TiO2(112) [I4_1/amd] with a perovskite CaSnO3(010) overlayer; ML-r²SCAN+rVV10 with HSE06 band edges; barrier height for holes going from CaSnO3 to TiO2 -0.05 eV
Fm-3m PbS(110) on R-3 CaSnO3(10-14); ML-r²SCAN+rVV10 with HSE06 band edges; barrier height for holes going from PbS to CaSnO3 3.07 eV